Surrogate-model predictions for materials that may not exist (not first-principles results)

According to ML-r²SCAN with HSE06's shift, zirconium sodium oxynitride glass (Na/(Zr+Na) = 0.16, N/(N+O) = 0.31) (remark: a learned potential made the glass; this method failed a lab check) has an optical constant n at 633 nm of 2.371.
At the ML-r²SCAN with HSE06's shift level, hafnium lanthanum oxynitride glass (La/(Hf+La) = 0.46, N/(N+O) = 0.11) (remark: a learned potential made the glass; this method failed a lab check) shows an optical constant n at 633 nm of 2.139.
According to ML-r²SCAN with HSE06's shift, Si<sub>0.64</sub>Y<sub>0.19</sub>Zr<sub>0.17</sub>O<sub>1.905</sub> glass (remark: a learned potential made the glass; this method failed a lab check) has an optical constant n at 633 nm of 1.690.
According to ML-r²SCAN with HSE06's shift, zirconium hafnium yttrium oxynitride glass (Hf/(Zr+Hf+Y) = 0.34, Y/(Zr+Hf+Y) = 0.27, N/(N+O) = 0.12) (remark: a learned potential made the glass; this method failed a lab check) has an optical constant n at 633 nm of 2.191.
At the ML-r²SCAN with HSE06's shift level, In<sub>0.54</sub>Si<sub>0.18</sub>Sn<sub>0.16</sub>Zn<sub>0.12</sub>O<sub>1.61</sub> glass (remark: a learned potential made the glass; this method failed a lab check) shows an optical constant n at 633 nm of 1.975.
According to ML-r²SCAN with HSE06's shift, Sn<sub>0.63</sub>Ga<sub>0.2</sub>Zn<sub>0.17</sub>O<sub>1.73</sub> glass (remark: a learned potential made the glass; this method failed a lab check) has an optical constant n at 633 nm of 2.046.
According to ML-r²SCAN with HSE06's shift, Te<sub>0.63</sub>In<sub>0.37</sub>O<sub>1.815</sub> glass (remark: a learned potential made the glass; this method failed a lab check) has an optical constant n at 633 nm of 2.090.
At the ML-r²SCAN with HSE06's shift level, In<sub>0.77</sub>Sn<sub>0.11</sub>Zn<sub>0.1</sub>Si<sub>0.02</sub>O<sub>1.52</sub> glass (remark: a learned potential made the glass; this method failed a lab check) shows an optical constant n at 633 nm of 2.124.